Estimated by a model fitted to DFT

[estimated r2SCAN+rVV10] cubic YIr2(100) with a body-centered cubic Li(100) overlayer: work of separation = 2.64 J/m^2
[estimated r2SCAN+rVV10] cubic SrHg(110) with a cubic Co2MnSi(110) overlayer: work of separation = 2.21 J/m^2
[estimated r2SCAN+rVV10] C2/m NbAs2(20-1) on R-3c AlF3(11-20) (remark: this method failed a lab check: work of separation): work of separation = 0.37 J/m^2
[estimated r2SCAN+rVV10] orthorhombic Pd7Se4(100) with a hexagonal Nb5N6(10-10) overlayer: work of separation = 2.96 J/m^2
[estimated r2SCAN+rVV10] cubic AlAs(110) with a hexagonal NiAs(10-10) overlayer (remark: this method failed a lab check: work of separation): work of separation = 0.88 J/m^2
[estimated r2SCAN+rVV10] orthorhombic TiGe2(010) with a bct In(001) overlayer: work of separation = 1.52 J/m^2
[estimated r2SCAN+rVV10] orthorhombic BaPd(010) with a hexagonal Ti2InN(0001) overlayer: work of separation = 1.46 J/m^2
[estimated r2SCAN+rVV10] P312 SrGeTeO6(0001) on P63/mmc K3As(0001): work of separation = 1.33 J/m^2
[estimated r2SCAN+rVV10] FeB-type TiB(001) with a tetragonal CoGa3(100) overlayer: work of separation = 3.95 J/m^2
[estimated r2SCAN+rVV10] rhombohedral Al2O3(0001) with a cubic NaBr(110) overlayer: work of separation = 1.01 J/m^2
[estimated r2SCAN+rVV10] Pm-3m LaCd(100) on I4/mmm TiAl3(112): work of separation = 2.14 J/m^2
[estimated r2SCAN+rVV10] orthorhombic CaH2(011) with a B2 NdCd(100) overlayer (remark: this method failed a lab check: work of separation): work of separation = 1.27 J/m^2
[estimated r2SCAN+rVV10] Im-3m Fe(110) on Im-3m Li(100): work of separation = 2.45 J/m^2
[estimated r2SCAN+rVV10] cubic RuAl(110) with a hexagonal WC(11-20) overlayer: work of separation = 4.56 J/m^2
[estimated r2SCAN+rVV10] orthorhombic SrZrO3(010) with a body-centered cubic Ta(110) overlayer (remark: this method failed a lab check: work of separation): work of separation = 1.95 J/m^2
[estimated r2SCAN+rVV10] WC-type ZrTe(10-11) with a hexagonal NbN(10-11) overlayer: work of separation = 3.02 J/m^2
[estimated r2SCAN+rVV10] tetragonal Ta4N5(100) with a monoclinic Nb2Se(001) overlayer: work of separation = 1.7 J/m^2
[estimated r2SCAN+rVV10] P63/mmc CaIn2P2(0001) on R-3 La4Ti3O12(01-12): work of separation = 0.87 J/m^2
[estimated r2SCAN+rVV10] P6/mmm TaB2(10-11) on Pm-3m VTc(111): work of separation = 3.94 J/m^2
[estimated r2SCAN+rVV10] rhombohedral NaN3(01-12) with a hexagonal Cr2AlC(0001) overlayer (remark: this method failed a lab check: work of separation): work of separation = 0.47 J/m^2
[estimated r2SCAN+rVV10] Be(0001) on Ta-ended Ta2N(0001) (ε-Fe2N structure) (remark: this method has passed no lab check, and failed one on pairs that react): work of separation = 4.69 J/m^2
[estimated r2SCAN+rVV10] P-3m1 Co2AlSi2(11-20) on Pm-3m HfRu(110): work of separation = 4.37 J/m^2
[estimated r2SCAN+rVV10] H-phase Ti2AlN(0001) with a hexagonal YB2(10-10) overlayer: work of separation = 5.84 J/m^2
[estimated r2SCAN+rVV10] body-centered cubic Li(110) with a rhombohedral B13C2(01-12) overlayer: work of separation = 3.03 J/m^2